Estimated by a model fitted to DFT

Task: estimate the ML-HSE06 result for a complex of arsenic in place of one aluminum atom and a sulfur atom occupying a nitrogen site in wurtzite AlN (space group P63mc) (remark: shallow levels aren't counted).
Answer: +3/+1 charge-state transition energy above the VBM 2.2 eV

Task: estimate the ML-estimated HSE06 result for a nearest-neighbor pair of Y replacing a Ga atom and a F_As substitution in zinc-blende GaAs (remark: shallow levels aren't counted).
Answer: position of the +1/0 level above the VBM 0.63 eV

Q: What does surrogate HSE06 give for Be on Hf's site next to C on O's site in monoclinic HfO2 (remark: shallow levels aren't counted)?
A: The ε(+2/0) above the valence band maximum is 3.51 eV.

Task: estimate the ML-HSE06 result for an As atom occupying a C site paired with a Ca atom occupying a Si site in 4H-SiC (remark: shallow levels aren't counted).
Answer: transition level for +1/0 relative to the VBM 0.79 eV